Machine-learning estimates, not calculations

SrZnF4(112) covered by germanium selenide (100) was studied in ML-predicted r²SCAN+rVV10, where its work of separation equals 0.32 J m⁻². Within ML-predicted r²SCAN+rVV10, CaCd2Sb2(0001) covered by zirconium ditelluride (0001) (remark: this method failed a lab check: work of separation) is found to have a work of separation of 0.43 J m⁻². the strontium(001)–rutile-type magnesium fluoride (101) interface was studied in ML-predicted r²SCAN+rVV10 (remark: this method failed a lab check: a work of adhesion's change between two substrates), where its work of separation equals 0.54 J m⁻². Within ML-predicted r²SCAN+rVV10, barium sulfide (100) covered by nickel fluoride (100) is found to have a work of separation of 0.76 J m⁻². Within ML-predicted r²SCAN+rVV10, lanthanum antimonide (100) covered by TbZn(110) is found to have a work of separation of 1.48 J m⁻². TcP3(100) covered by cuprous oxide (111) was studied in ML-predicted r²SCAN+rVV10, where its work of separation equals 1.83 J m⁻². copper aluminum disulfide (110) covered by hafnium triselenide (001) was studied in ML-predicted r²SCAN+rVV10, where its work of separation equals 0.39 J m⁻². Within ML-predicted r²SCAN+rVV10, Fd-3m ZrMo2(111) on Fd-3m NdMg2(111) is found to have a work of separation of 3.28 J m⁻².